Note: every value here is a machine-learned estimate of the named method's result; none was calculated or measured. Some random noise has been added.

The value we adopt for the ML-estimated r2SCAN segregation energy per dopant atom of one F atom in an interstitial position at the plane of contact between VN and Si(110) (remark: an idealized interface) is -1.2 eV.
Applied to Cl occupying one As site with H occupying one As site as its nearest neighbour in zinc-blende BAs, ML-estimated HSE06 gives the pair dissociation energy (energy needed to split the neutral pair into isolated neutral defects) as 1.44 eV.
As for a vacancy with one Sb and one Be on neighbouring lattice sites in germanium, the total binding energy (fully separated minus clustered, neutral charge states throughout) with ML-estimated HSE06 comes out at about 1.93 eV.
The ML-estimated r2SCAN value of the impurity-modified work of separation for W(110) deposited over a sheet density of 4.7e14 Cl atoms per cm² on MoN(10-11) (δ-MoN structure) (remark: not checked against measurements) is 0.6 J/m².
ML-estimated r2SCAN+rVV10 predicts the relaxed separation work for the W(110)-on-TaN-ended Ta2N(10-11) (ε-Fe2N structure) interface carrying Cl at an areal density of 10.6 nm^-2 (remark: this method has passed no lab check, and failed one on pairs that react) to be about 1.13 J/m².
The predicted neutral-pair binding energy (positive when the pair is more stable than its separate neutral parts) for the Sb_Si substitutional defect and the Au_i defect on neighbouring sites in silicon, using ML-estimated HSE06, is about 0.86 eV.
System: the O_i defect sitting between the Eu (bcc) film and the Si(001) surface (remark: an idealized interface); functional: ML-estimated r2SCAN; segregation energy (negative when the best interface site is more stable than a site inside the semiconductor): -2.4 eV.
System: the nearest-neighbour pair of Y on the Si sublattice and Sb on the Ge sublattice in SiGe, ordered as zinc blende (the real alloy is random); functional: ML-estimated HSE06; binding energy (neutral pair relative to its separate neutral parts, positive if bound): about 2.29 eV.
Entry for a single Sr atom replacing Si adjacent to vanadium on a host lattice site in Si: ML-estimated HSE06 defect binding energy (pair and separate parts all uncharged, positive means bound) = 3.1 eV.
Note on the C_i defect at the Ni2Si/Ge(111) interface (remark: an idealized interface): segregation energy (minimum dopant energy over interface sites minus its energy within the semiconductor) with ML-estimated r2SCAN is -2.0 eV.
What does ML-estimated HSE06 give for the neutral-state binding energy of interstitial Al with Mg substituting for La as its nearest neighbour in rhombohedral LaAlO3? 6.9 eV.
The value we adopt for the ML-estimated r2SCAN segregation energy of the Zr_i defect in the interfacial region of Sc/Si(001) (remark: an idealized interface) is -1.9 eV.
ML-estimated HSE06 pairwise binding energy for a pair of adjacent defects in SiGe comprising Sn on the Si sublattice and the Al-on-Ge substitution (remark: all defects neutral): about 0.0 eV.
With the ML-estimated r2SCAN functional, the relaxed work of separation for the Al(111)/MgF2(110) (rutile structure) stack with 2.5 atoms of H per square nanometre between the layers (remark: not checked against measurements) works out to 0.4 J/m².
With exchange and correlation described by ML-estimated HSE06, the pair dissociation energy (energy needed to split the neutral pair into isolated neutral defects) for the Ti_Si substitutional defect adjacent to the P_Si substitutional defect in Si (Fd-3m) is 1.1 eV.
The ML-estimated HSE06 value of the pair dissociation energy (energy needed to split the neutral pair into isolated neutral defects) for the 1NN complex of the O vacancy with Sc occupying one Zn site in ZnO (P63mc) is about -0.2 eV.
